Learned estimates of DFT results for materials that may not exist (not simulated directly).

We ran ML-r²SCAN+U on La2O3 in Ia-3 (at 300 K) and found that its frequency below which phonons contribute 50% of κ_L is 42.6 1/cm. When the palladium zinc aluminum telluride PdZnAl2Te4 in I-4 (evaluated at temperature T = 300 K) is calculated with ML-r²SCAN+rVV10, the frequency below which phonons contribute 50% of κ_L is 29.7 1/cm.